Rough figures, taken from calculations and perturbed at random

zinc-blende GaSb, Sb vacancy beside Si on the Sb site by approximate HSE06 (remark: Si_Sb–v_Sb can rearrange into a lower defect; v_Sb can rearrange into a lower defect) -> pair binding energy (Si_Sb(-1) + v_Sb(+1) → Si_Sb–v_Sb(0)) 0.29 eV